{"compound": "NaAg2PSe4", "space_group": "No. 121", "method": "ML-HSE06", "estimated E_gap [eV]": 1.5}
{"compound": "LiCd2AlS4", "space_group": "Pmn21", "method": "ML-HSE06+D3", "estimated E_gap [eV]": 3.5}
{"compound": "Sc2PdS4", "space_group": "No. 2", "method": "ML-DD-r²SCANH with spin-orbit coupling", "estimated E_gap [eV]": 1.4}
{"compound": "Sr6AsP2Cl3", "space_group": "No. 12", "method": "ML-HSE06", "estimated E_gap [eV]": 2.1}